{"compound": "Mg₂CoIn₈(001) slab", "space_group": "No. 123", "method": "ML-r²SCAN", "surface energy γ [J/m^2]": 0.54}